* Al₂Ga₂Sc₃Ti₉ [P3, #143]: ML-DFT (r2SCAN) colour CIELAB (L*) 78
* GaSnZn₂ [Pmmn, #59]: ML-DFT (r2SCAN) colour CIELAB (L*) 93
* Ir₂PuSi₂ [P4/nmm, #129]: ML-DFT (r2SCAN) colour CIELAB (L*) 76
* Bi₃GeZr₅ [P6₃/mcm, #193]: ML-DFT (r2SCAN) colour CIELAB (L*) 76